Predictions of a model fitted to DFT for possibly hypothetical materials (not first-principles results).

- TiSi on ZnO(0001): ML-r²SCAN with HSE06 band edges (remark: this method failed a lab check) barrier height Φ_Bn -0.80 eV
- CaTi/amorphous HfSiO4: ML-r²SCAN (remark: a learned potential made the glass) unrelaxed work of adhesion 2.77 J m-2
- C10H8F6N8O (space group Cc): ML-HSE06 ion-clamped dielectric constant 2.48
- Pa-3 PdAs2(110) contact on Fm-3m CdF2(110): ML-r²SCAN+rVV10 with HSE06 band edges (remark: this method failed a lab check) barrier height Φ_Bn 0.69 eV
- Ag2MnTiTe4 (space group Pmn21): ML-r²SCAN+rVV10 CBM effective mass 2.33 m_0
- film of ZrRu2 on Si(001), with segregated In: ML-r²SCAN interfacial energy γ -0.03 J m-2
- Zr (space group P63/mmc), dilute limit of Si doping: ML-r²SCAN solution energy relative to the elemental solute -0.98 eV
- AgIn3Ir2La3 (space group P-62m): ML-r²SCAN estimated band gap 0.00 eV
- P2/c Lu2WO6(001) on R-3 CaPdF6(10-11), fit 3: ML-r²SCAN+rVV10 with HSE06 band edges valence band offset (Lu2WO6 relative to CaPdF6) 1.50 eV
- C2H6N6 (space group P21/c): ML-r²SCAN+rVV10 modulus of elasticity in shear 6.9 GPa
- Cu2GeS20V14Zn (space group P1), palladium at the zinc position (Pd_Zn): ML-DD-RSH-CAM (remark: further charges may be stable) ε(+/0) − E_v 0.46 eV
- Sr4ZnTe5 (space group I-4): ML-HSEsol formation enthalpy -1.53 eV/atom